Values estimated by a neural network for real and hypothetical materials (not first-principles results).

compound; theory; remark; electron barrier [eV]
monolayer PdSe2 on Ta(111); ML-r2SCAN+rVV10 with HSE06 band edges; this method failed a lab check; 1.3
Au(100)/single-layer HfSe2; ML-r2SCAN+rVV10 with HSE06 band edges; this method failed a lab check; 0.3
monolayer WSi2N4 on Re(10-10); ML-r2SCAN+rVV10 with HSE06 band edges; this method failed a lab check; 0.8
IrO2(110)/single-layer α-In2Se3 (tetrahedral In down); ML-r2SCAN+rVV10 with HSE06 band edges; this method failed a lab check; 0.7
IrO2(110)/single-layer GeS; ML-r2SCAN+rVV10 with HSE06 band edges; this method failed a lab check; 1.4
monolayer ZrSe2 on CuZn(110); ML-r2SCAN+rVV10 with HSE06 band edges; this method failed a lab check; 0.2
monolayer PdS2 on Tl(0001); ML-r2SCAN+rVV10 with HSE06 band edges; this method failed a lab check; 0.4
Ta2Se/single-layer ZrS2; ML-r2SCAN+rVV10 with HSE06 band edges; this method failed a lab check; 0.3
AuAl2(111)/single-layer WSi2N4; ML-r2SCAN+rVV10 with HSE06 band edges; this method failed a lab check; 1.0
NbN(100)/single-layer GeSe; ML-r2SCAN+rVV10 with HSE06 band edges; this method failed a lab check; 0.5
ZrSiTe/single-layer BiOCl; ML-r2SCAN+rVV10 with HSE06 band edges; this method failed a lab check; 0.2
Co(10-10)/single-layer Bi2Se3; ML-r2SCAN+rVV10 with HSE06 band edges; this method failed a lab check; -0.6
VN(100)/single-layer h-BN; ML-r2SCAN+rVV10 with HSE06 band edges; this method failed a lab check; 2.4
Ni(111)/single-layer ZrNCl; ML-r2SCAN+rVV10 with HSE06 band edges; this method failed a lab check; 0.2
Bi(0001)/single-layer WS2; ML-r2SCAN+rVV10 with HSE06 band edges; this method failed a lab check; 0.3
TaC(100)/single-layer WS2; ML-r2SCAN+rVV10 with HSE06 band edges; this method failed a lab check; 0.2